## Cs2PdIrO6 (P-3m1)
ML-r2SCAN results
energy distance to the next-lowest conduction band with the same spin orientation: 0.01 eV

## FrCe(SeO4)2 (#147)
ML-r2SCAN+U results
energy distance to the next-lowest conduction band with the same spin orientation: 0.11 eV

## Ca2CrNbO6 (#14)
ML-r2SCAN+U results
energy distance to the next-lowest conduction band with the same spin orientation: 0.14 eV

## FrCeCdSe3 (#63)
ML-r2SCAN+rVV10 results
energy distance to the next-lowest conduction band with the same spin orientation: 0.01 eV